Properties predicted by machine learning:

C₈H₆Ir₂I₂As₂ (space group R3m, no. 160) was studied in ML-hybrid DFT (HSE06), where its estimated band-gap energy equals 2.57 eV. Within ML-hybrid DFT (HSE06), C₁₁H₉Cl₂N₃O₄ (space group P-1, no. 2) is found to have an estimated band-gap energy of 3.05 eV. NaAlGeSe4 (space group I4/m) was studied in ML-G0W0 with spin-orbit coupling, where its estimated band-gap energy equals 3.27 eV. BaCa7F16 (space group Fm-3m) was studied in ML-hybrid DFT (HSE06), where its estimated band-gap energy equals 9.00 eV. Within ML-hybrid DFT (HSE06), CaLa₃Sc₄O₁₂H (space group Pm, no. 6) is found to have an estimated band-gap energy of 5.72 eV. SnCu₂Ti₃Te₁₇ (space group Pm, no. 6) was studied in ML-hybrid DFT (HSE06), where its estimated band-gap energy equals 0.00 eV. Within ML-hybrid DFT (HSE06), CaTi4SnGe2O12 (space group Pmmn) is found to have an estimated band-gap energy of 2.61 eV. Within ML-hybrid DFT (HSE06), Nb₈MnO₁₄ (space group Pbam, no. 55) is found to have an estimated band-gap energy of 0.69 eV. Within ML-hybrid DFT (HSE06), K3NpO2F5 (space group I41/a) is found to have an estimated band-gap energy of 3.96 eV. Cu₂Nb₇CsSe₁₅ (space group Imma, no. 74) was studied in ML-hybrid DFT (HSE06), where its estimated band-gap energy equals 0.00 eV. NiBaC₂ (space group P4₁, no. 76) was studied in ML-hybrid DFT (HSE06), where its estimated band-gap energy equals 1.17 eV. Nb₁₂N₁₃ (space group C2/m, no. 12) was studied in ML-hybrid DFT (HSE06), where its estimated band-gap energy equals 0.00 eV. SnGeSiS₆ (space group P2/m, no. 10) was studied in ML-hybrid DFT (HSE06), where its estimated band-gap energy equals 2.01 eV. La₃MgNOF₁₂ (space group R3m, no. 160) was studied in ML-hybrid DFT (HSE06), where its estimated band-gap energy equals 4.34 eV. CuAlTiS4 (space group Imma) was studied in ML-hybrid DFT (HSE06), where its estimated band-gap energy equals 0.46 eV. Within ML-hybrid DFT (HSE06), C₁₈H₁₈AuN₆LuO₂S₆ (space group P-1, no. 2) is found to have an estimated band-gap energy of 1.94 eV.